strontium chromate(112) slab (space group I4_1/amd), from the bulk band edges; ML-HSE06; ionization energy 8.41 eV
Al2NiSi (space group Pnma); ML-r2SCAN; plasma energy ħω_p 4.34 eV
Bi2SnBe(100) slab (space group P2_1/c); ML-r2SCAN+rVV10; γ_surf 0.34 J/m^2
CuAlP2Se6 (space group P-31c); ML-r2SCAN+rVV10, quasi-harmonic to first order; average linear CTE at 300 K (r2SCAN) 15.0 ppm/K